Neural-network predictions for possibly hypothetical materials (not calculations):

Q: What does ML-r2SCAN+rVV10 give for orthorhombic Cu3 Fr1 K2 P2 (space group No. 32)?
A: The effective mass (holes) is 1.2 m0.

Task: estimate the ML-r2SCAN+rVV10 result for monoclinic Al3 As1 S3 (space group No. 8).
Answer: effective mass (holes) 1.0 m0

Task: estimate the ML-DFT-r2SCAN result for rhombohedral Ag1 La1 O2 (space group No. 166).
Answer: effective mass (holes) 2.5 m0

Task: estimate the ML-r2SCAN+U result for orthorhombic Al1 Cu2 Fe1 O5 (space group No. 33).
Answer: effective mass (holes) 6 m0

Q: What does ML-DFT-r2SCAN give for Na4SrZn2Sn2S9 (space group R-3)?
A: The effective mass (holes) is 2.0 m0.

Q: What does ML-r2SCAN+rVV10 give for triclinic Br3 Ga1 La4 N4 (space group No. 2)?
A: The effective mass (holes) is 2.8 m0.

Task: estimate the ML-r2SCAN+rVV10, without spin-orbit coupling, averaged at 300 K, over all directions result for triclinic Al1 Cs8 Ge2 Se3 Te2 (space group No. 2).
Answer: avg. mh* 6 m0

Q: What does ML-DFT-r2SCAN give for triclinic Li5 Nb1 O4 (space group No. 1)?
A: The effective mass (holes) is 2.1 m0.

Task: estimate the ML-r2SCAN+rVV10 result for monoclinic NaSCSb·2H2O (space group No. 15).
Answer: effective mass (holes) 2.6 m0

Q: What does ML-r2SCAN+rVV10 give for monoclinic Cl5 Na1 (space group No. 8)?
A: The effective mass (holes) is 2.7 m0.

Q: What does ML-DFT-r2SCAN give for orthorhombic Ba1 Be2 O7 Si2 (space group No. 17)?
A: The effective mass (holes) is 7 m0.

Task: estimate the ML-r2SCAN+rVV10 result for monoclinic Bi1 La1 O5 Ru1 (space group No. 15).
Answer: effective mass (holes) 2.5 m0

Q: What does ML-r2SCAN+rVV10 give for trigonal Cl9 Cs3 Mg1 Mn2 (space group No. 143)?
A: The effective mass (holes) is 10 m0.

Task: estimate the ML-r2SCAN+rVV10 result for monoclinic Cu1 In5 K4 Se10 (space group No. 5).
Answer: effective mass (holes) 2.2 m0

Task: estimate the ML-r2SCAN+U result for triclinic F4 Ge2 H12 Mg3 Ra1 (space group No. 2).
Answer: effective mass (holes) 2.2 m0

Q: What does ML-HSE06 with spin-orbit coupling where it matters, averaged at 300 K, over all directions give for tetragonal Ag1 As2 Ga3 Te2 (space group No. 115)?
A: The ⟨mh*⟩ (HSE06) is 0.4 m0.